Properties predicted by machine learning for possibly hypothetical materials (not calculations).

Calculations on Zr2Fe12Sb7 (space group P-6) with ML-DFT (r2SCAN) yield a real part of the relative permittivity at 633 nm of 1.7.
Calculations on Ba2In4GaAl3 (space group P-4m2) with ML-DFT (r2SCAN) yield a real part of the relative permittivity at 633 nm of 0.9.
Calculations on Ca4LaIr5 (space group P4/mmm) with ML-DFT (r2SCAN) yield a real part of the relative permittivity at 633 nm of -8.2.
With ML-DFT (r2SCAN), we obtain for orthorhombic IrNi₄Ga₅ (space group Fmmm) a real part of the relative permittivity at 633 nm of -1.0.
With ML-DFT (r2SCAN), we obtain for orthorhombic Zr₂PdO (space group Cmcm) a real part of the relative permittivity at 633 nm of -2.0.
With ML-DFT (r2SCAN), we obtain for TaNb2Ge2 (space group P4/mmm) a real part of the relative permittivity at 633 nm of 1.3.
With ML-DFT (r2SCAN), we obtain for tetragonal Th₂Mg (space group I4/mcm) a real part of the relative permittivity at 633 nm of -22.8.
With ML-DFT (r2SCAN), we obtain for YTaCuAu (space group Amm2) a real part of the relative permittivity at 633 nm of -0.9.
Calculations on Rh7Pt2 (space group P-31m) with ML-DFT (r2SCAN) yield a real part of the relative permittivity at 633 nm of -34.5.
With ML-DFT (r2SCAN), we obtain for CaGa2 (space group P6/mmm) a real part of the relative permittivity at 633 nm of -0.5.
Calculations on tetragonal LaYTi₄Ge₄ (space group P4mm) with ML-DFT (r2SCAN) yield a real part of the relative permittivity at 633 nm of 6.2.
With ML-DFT (r2SCAN), we obtain for tetragonal Ba₂InCo₂Sn₂Au₃ (space group P4/mmm) a real part of the relative permittivity at 633 nm of -3.2.